Ag3Ga2Sn (space group Cmcm, #63); ML-r²SCAN; total DOS at the Fermi energy calculated with SOC 0.336 per eV per atom
SrTiSi3 (space group P63/mmc); ML-r²SCAN; total DOS at the Fermi energy calculated with SOC 0.366 per eV per atom
Ba8In3Co16RhAu12 (space group P21/m); ML-r²SCAN; total DOS at the Fermi energy calculated with SOC 0.476 per eV per atom
Ba2Au2Sn5 (space group P21/m); ML-r²SCAN; total DOS at the Fermi energy calculated with SOC 0.389 per eV per atom
Ca7AlAg3Ge6Au3 (space group R-3m); ML-r²SCAN; total DOS at the Fermi energy calculated with SOC 0.275 per eV per atom
Ni2VTe2S (space group P21/m); ML-r²SCAN+rVV10; total DOS at the Fermi energy calculated with SOC 0.445 per eV per atom
Sc2Rh4ZnSb (space group R-3m, #166); ML-r²SCAN; total DOS at the Fermi energy calculated with SOC 0.602 per eV per atom
La3Pt4Sn4 (space group Immm, #71); ML-r²SCAN; total DOS at the Fermi energy calculated with SOC 0.566 per eV per atom